Approximate values from a learned model:

rhombohedral ZrB<sub>10</sub>PbO<sub>7</sub> in R-3c / ML-DFT (r2SCAN) / effective mass of a hole (m*<sub>h</sub>): 1.01 mₑ